# Predictions of a model fitted to DFT

Ge1 K2 O9 Si3 (#176), absolute temperature 300 K
functional: ML-r²SCAN
lattice component of thermal diffusivity: 1.58 mm²/s

AgGaP4O12 (C2/m), at 300 K
functional: ML-r²SCAN
lattice component of thermal diffusivity: 0.64 mm²/s